Estimated by a model fitted to DFT

alpha-Al2O3 [R-3c], Li on Al's site next to interstitial C by ML-predicted HSE06 => pairing energy (E$_{F}$ at midgap, energy cost of separating the pair) 1.59 eV
3C-silicon carbide, diffusion of interstitial Ti, +2 charge state by ML-HSE06 => migration barrier 2.62 eV
HfO2 [Pca21], W on Hf's site next to interstitial vanadium (V, which isn't a vacancy) by ML-HSE06 (remark: shallow levels aren't counted) => (+4/+5) CTL above the VBM 2.25 eV
rhombohedral perovskite lanthanum aluminate, F$_{O}$-Re$_{Al}$ complex by surrogate HSE06 => pairing energy ((F$_{O}$–Re$_{Al}$)$^{+1}$ formed from F$_{O}^{+1}$ + Re$_{Al}^{0}$, energy cost of separating the pair) 0.15 eV
diamond cubic silicon, Zn$_{Si}$-Fe$_{i}$ complex by ML-estimated HSE06 => pairing energy ((Zn$_{Si}$–Fe$_{i}$)$^{0}$ formed from Zn$_{Si}^{-1}$ + Fe$_{i}^{+1}$, energy cost of separating the pair) 1.3 eV
monoclinic zirconia, As$_{O}$-Y$_{Zr}$ complex by ML-estimated HSE06 => pairing energy ((As$_{O}$–Y$_{Zr}$)$^{+1}$ formed from As$_{O}^{+2}$ + Y$_{Zr}^{-1}$, energy cost of separating the pair) 0.67 eV
wurtzite aluminum nitride, Fe$_{i}$-Ni$_{i}$ complex by ML-predicted HSE06 => pairing energy (E$_{F}$ at midgap, energy cost of separating the pair) 0.44 eV
beta-Si3N4 [P63/m], Hf on Si's site next to Sc on Si's site by ML-HSE06 (remark: shallow levels aren't counted) => (0/+1) CTL above the VBM 0.17 eV
low quartz (silica), Be$_{Si}$-K$_{i}$ complex by ML-estimated HSE06 => pairing energy ((Be$_{Si}$–K$_{i}$)$^{0}$ formed from Be$_{Si}^{-1}$ + K$_{i}^{+1}$, energy cost of separating the pair) 1.9 eV
bixbyite In2O3 [Ia-3], Ga on O's site next to W on In's site by ML-estimated HSE06 (remark: shallow levels aren't counted) => (+2/+6) CTL above the VBM 0.98 eV
zircon-type ZrSiO$_{4}$, v$_{Si}$-v$_{Si}$ complex by ML-estimated HSE06 => pairing energy ((v$_{Si}$–v$_{Si}$)$^{-4}$ formed from v$_{Si}^{-3}$ + v$_{Si}^{-1}$, energy cost of separating the pair) 0.38 eV
wurtzite gallium nitride, Si$_{Ga}$-Y$_{Ga}$ complex by ML-HSE06 => pairing energy (neutral defects, energy cost of separating the pair) 0.14 eV